For SrIr3: ML-estimated Young's modulus ≈ 181 gigapascals
For Cu8P2O13: ML-estimated Young's modulus ≈ 97 gigapascals
For Ti0.99Mn0.01B1.97: ML-estimated Young's modulus ≈ 588 gigapascals
For In8K2O13 (P21/c, monoclinic): ML-estimated Young's modulus ≈ 124 gigapascals